Properties predicted by machine learning for real and hypothetical materials (not simulated directly)

Crystal, Space group, System, Theory, Result
K4Cr3UO14, P-1, -, ML-DFT-r2SCAN, hole effective mass mp* 18.4 mₑ
KCuGeS3, C2/c, "S vacancy migration, ion charge: -2, path: the easiest", ML-r2SCAN+rVV10 on a learned potential's paths, Em 0.63 eV
(210) CaY2Co surface, Pnma, -, ML-DFT-r2SCAN, surface energy 0.85 J m-2
(10-10) ZnPdP surface, P-62m, -, "ML-BEEF-vdW, on RPBE's structures", adsorption energy ΔE_N calculated with the BEEF-vdW functional 0.63 eV